Formula; Space group; Case; Functional; Remark; Result
Ca2MgScSe4; P2/m, #10; (1 1 1) surface; ML-r2SCAN+rVV10; -; specific surface energy 0.60 J/m2
amorphous (Ta2O5)0.55(SiO2)0.326(TiO2)0.124; -; -; ML-r2SCAN with HSE06's shift; "a learned potential made the glass; this method failed a lab check"; estimated Tauc gap 4.66 eV
Ti5Rh6Al; Immm, #71; -; ML-r²SCAN; -; estimated electronic band gap 0.00 eV
amorphous (TeO2)0.64(BaO)0.31(TiO2)0.05; -; -; ML-r2SCAN with HSE06's shift; "a learned potential made the glass; this method failed a lab check"; estimated Tauc gap 3.79 eV
MgPt2Ge; Cmcm; -; ML-r²SCAN; -; rigidity modulus 46.1 GPa
Ca9Lu6VCuGe17; Cm, #8; -; ML-r²SCAN; -; Drude plasma energy ħΩ_p 1.82 eV
amorphous Mg62Ta28Se6Zr4 oxide; -; -; ML-r²SCAN; a learned potential made the glass; static dielectric constant 14.3
SiH12C15N5O3; P2/c, #13; (1 1 0) surface; ML-r2SCAN+rVV10; -; specific surface energy 0.15 J/m2
PdTe2O7; P2_1/c, #14; -; ML-r²SCAN; -; incompressibility 89 GPa
PdGa/α-Ga2O3 (11-20); -; -; ML-r²SCAN; -; areal energy density of the interface 1.49 J/m2
sodium niobate/potassium tantalate heterostructure on LaGaO3(001); -; -; an ML model of a dielectric-dependent hybrid + spin-orbit coupling; this method failed a lab check; valence-band edge of NaNbO3 above that of KTaO3 0.09 eV
amorphous Bi0.59Ta0.41O0.896N0.676; -; -; ML-r2SCAN with HSE06's shift; "a learned potential made the glass; this method failed a lab check"; estimated Tauc gap 2.77 eV